Machine-learning estimates, not calculations

According to ML-estimated r2SCAN+rVV10, hexagonal Ti$_{2}$GaN(0001) on hexagonal YSi$_{2}$(11-20) has an interfacial work of separation of 3.22 J/m2.
At the ML-estimated r2SCAN+rVV10 level, cubic Fe$_{4}$N(111) on hexagonal NbSe$_{2}$(0001) shows an interfacial work of separation of 2.16 J/m2.
At the ML-estimated r2SCAN+rVV10 level, tetragonal LiOH(001) on orthorhombic SrCO$_{3}$(101) shows an interfacial work of separation of 0.43 J/m2.
According to ML-estimated r2SCAN+rVV10, cubic Fe(110) on tetragonal Ir$_{3}$Si(001) has an interfacial work of separation of 5.2 J/m2.